Surrogate-model predictions

Crystal & Functional & Remark & Work of separation [J/m²] \\
\hline
beryllium silicon nitride (100) on top of Te$_{2}$SO$_{7}$(010) & ML-estimated r²SCAN+rVV10 & - & 0.9 \\
titanium monosilicide (110) on top of bismuth oxyiodide (001) & ML-estimated r²SCAN+rVV10 & this method failed a lab check: work of separation & 0.52 \\
Pt$_{2}$Te$_{3}$(0001) on top of Hf$_{2}$Ge(112) & ML-estimated r²SCAN+rVV10 & - & 1.93 \\
P42/mnm RuO2(110) on P63/mmc Ti2GaC(0001) & ML-estimated r²SCAN+rVV10 & - & 5.58 \\
calcium(001)/niobium nitride (001) & ML-estimated r²SCAN+rVV10 & this method has passed no lab check, and failed one on pairs that react & 1.35 \\
potassium(110) on top of sodium lutetium sulfide (10$\bar{1}$4) & ML-estimated r²SCAN+rVV10 & this method failed a lab check: work of separation & 0.39 \\
Bi(0001) on In2O3(01−12) (corundum structure) & ML-estimated r²SCAN+rVV10 & this method failed a lab check: a work of adhesion's change between two substrates & 0.59 \\
Fm-3m ScSe(100) on Fm-3m ZrN(100) & ML-estimated r²SCAN+rVV10 & - & 0.88 \\